Source of all values: a machine-learned model estimating the named method's output, not calculations or measurements. Some random noise has been added.

For a substitutional P atom at an interface site in the BaSi6/Si(001) stack (remark: an idealized interface), ML-predicted r2SCAN gives the dopant segregation energy as -0.82 eV.
Note that the ML-predicted r2SCAN best-site segregation energy (interface minus semiconductor interior) for Co at an interstitial site where Mo3Ge meets Si(111) (remark: an idealized interface) is -2.3 eV.
The ML-predicted HSE06 data give the defect binding energy (pair and separate parts all uncharged, positive means bound) for a pair of adjacent defects in ZrSiO4 (I41/amd) comprising one Cu atom in an interstitial position and H on the O sublattice as 2.83 eV.
Within ML-predicted HSE06, the neutral-state binding energy for the nearest-neighbour pair of interstitial Pd and substitutional Li in germanium comes to 2.0 eV.
For a layer of Nb(110) on a substrate of Ta-ended Ta2B(001) (CuAl2 structure) with H at a dose of 6.0e14 cm^-2 sandwiched between them (remark: not checked against measurements), the ML-predicted r2SCAN relaxed separation work is about 3.9 J/m².
Q: What is the ML-predicted r2SCAN work of separation for TiAl(101) bonded to Al-ended 211 MAX-type Ti2AlN(0001) with a sheet density of 4.7e14 Si atoms per cm² in between (remark: not checked against measurements)? A: 2.00 J/m².
As for the Mo(110)/ZrN(110) (rock salt structure) interface after the addition of F at 11.3 atoms per nm² (remark: not checked against measurements), the work of separation with ML-predicted r2SCAN comes out at 0.2 J/m2.
In the case of a complex of Ru on the Si sublattice and Nb at an interstitial site at nearest-neighbour separation in SiGe, the pairing energy (isolated neutral defects minus neutral pair, positive if bound) from ML-predicted HSE06 is 2.0 eV.
ML-predicted HSE06 puts the attachment energy (one extra neutral interstitial joining a neutral cluster, positive if bound) for interstitial Ti trapped by the CV complex in Ge (Fd-3m) at 4.5 eV.
For the separation energy per unit area (after relaxation, impurity kept on the side that minimizes the energy) of Ni(001) on rock salt-type TiN(001) with N at a dose of 3.7e14 cm^-2 between them (remark: this method has passed no lab check, and failed one on pairs that react), ML-predicted r2SCAN+rVV10 yields 2.11 J/m².
According to ML-predicted HSE06, the binding energy for the Fe interstitial and substitutional Bi on the La site on neighbouring sites in hexagonal La2O3 (remark: all defects neutral) equals 1.4 eV.
Using ML-predicted r2SCAN, we find that the relaxed work of adhesion for Al(001) deposited over C at 0.30 monolayer coverage on C49-type HfSi2(111) (remark: not checked against measurements) is 1.6 J/m2.
When an overlayer of CoAl(110) on MoB2(01-12) (rhombohedral MoB2 structure) with B at 3/4 monolayer coverage at the buried interface (remark: this method has passed no lab check, and failed one on pairs that react) is treated with ML-predicted r2SCAN+rVV10, the relaxed separation work (lower of the values for leaving the impurity on the film or on the substrate) is about 4.4 J/m2.
If you need the defect binding energy (pair and separate parts all uncharged, positive means bound) for a complex of B at an interstitial site and a single Fe interstitial at nearest-neighbour separation in BN (F-43m), ML-predicted HSE06 gives 1.5 eV.
In ML-predicted HSE06, the pair stabilization energy (energy saved by combining two neutral defects into a neutral complex) associated with a complex of Cu on a host lattice site and a single S atom replacing Ge at nearest-neighbour separation in germanium is 2.0 eV.
ML-predicted r2SCAN | the In(101)/Hf-ended orthorhombic perovskite-type SrHfO3(101) interface after the addition of Cl at a coverage of 1.07 ML (remark: not checked against measurements) | work of separation (relaxed, with the impurity staying on whichever surface gives the lower energy) | 0.48 J/m2
The ML-predicted HSE06 value of the binding energy (energy released when two neutral defects form a neutral pair) for F at a site normally held by S and substitutional Bi on the S site on neighbouring sites in bulk 2H-MoS2 is 1.45 eV.
